Q: What does ML-r²SCAN+rVV10 give for the BiOCl monolayer/Mo(110) interface?
A: The work of separation without relaxation is 0.9 J m-2.

Q: What does ML-r²SCAN+rVV10 give for monolayer GaSe on Nb2CS2?
A: The work of separation without relaxation is 0.3 J m-2.

Q: What does ML-r²SCAN+rVV10 give for the BiOI monolayer/NiSi2(111) interface?
A: The work of separation without relaxation is 0.3 J m-2.

Q: What does ML-r²SCAN+rVV10 give for the ZrNCl monolayer/TaSe2 interface?
A: The work of separation without relaxation is 0.2 J m-2.

Task: estimate the ML-r²SCAN+rVV10 result for monolayer arsenene on AuAl2(111).
Answer: work of separation without relaxation 0.8 J m-2

Task: estimate the ML-r²SCAN+rVV10 result for the GeS monolayer/Sb(0001) interface.
Answer: work of separation without relaxation 0.3 J m-2

Q: What does ML-r²SCAN+rVV10 give for the GeSe monolayer/NiAl(110) interface?
A: The work of separation without relaxation is 1.5 J m-2.

Task: estimate the ML-r²SCAN+rVV10 result for the GaTe monolayer/Ta2Se interface.
Answer: work of separation without relaxation 0.3 J m-2

Task: estimate the ML-r²SCAN+rVV10 result for the MoTe2 monolayer/AuIn2(111) interface.
Answer: work of separation without relaxation 0.5 J m-2

Q: What does ML-r²SCAN+rVV10 give for the GeSe monolayer/Cr(110) interface?
A: The work of separation without relaxation is 4.4 J m-2.

Q: What does ML-r²SCAN+rVV10 give for the BiOCl monolayer/Al(110) interface?
A: The work of separation without relaxation is 0.3 J m-2.

Q: What does ML-r²SCAN+rVV10 give for the Sb2Te3 monolayer/TiC(100) interface?
A: The work of separation without relaxation is 0.5 J m-2.

Task: estimate the ML-r²SCAN+rVV10 result for the BiOI monolayer/VN(100) interface.
Answer: work of separation without relaxation 0.4 J m-2

Task: estimate the ML-r²SCAN+rVV10 result for the SnSe monolayer/TaC(100) interface.
Answer: work of separation without relaxation 0.9 J m-2

Q: What does ML-r²SCAN+rVV10 give for the SnS monolayer/Rh(111) interface?
A: The work of separation without relaxation is 2.0 J m-2.

Q: What does ML-r²SCAN+rVV10 give for the InSe monolayer/Zn(0001) interface?
A: The work of separation without relaxation is 0.3 J m-2.

Q: What does ML-r²SCAN+rVV10 give for the α-In2Se3 monolayer (tetrahedral In down)/Ni(111) interface?
A: The work of separation without relaxation is 1.3 J m-2.

Q: What does ML-r²SCAN+rVV10 give for the BiOCl monolayer/NbS2 interface?
A: The work of separation without relaxation is 0.2 J m-2.

Task: estimate the ML-r²SCAN+rVV10 result for the GeS monolayer/NbS2 interface.
Answer: work of separation without relaxation 0.4 J m-2

Q: What does ML-r²SCAN+rVV10 give for the WSSe monolayer (Se side down)/NiAl(110) interface?
A: The work of separation without relaxation is 0.5 J m-2.

Task: estimate the ML-r²SCAN+rVV10 result for the MoSSe monolayer (S side down)/Al(110) interface.
Answer: work of separation without relaxation 0.8 J m-2

Task: estimate the ML-r²SCAN+rVV10 result for the antimonene monolayer/TaN(110) interface.
Answer: work of separation without relaxation 2.5 J m-2

Q: What does ML-r²SCAN+rVV10 give for the MoSSe monolayer (Se side down)/RhTe2 interface?
A: The work of separation without relaxation is 0.3 J m-2.

Task: estimate the ML-r²SCAN+rVV10 result for monolayer h-BN on MoSi2(110).
Answer: work of separation without relaxation 0.4 J m-2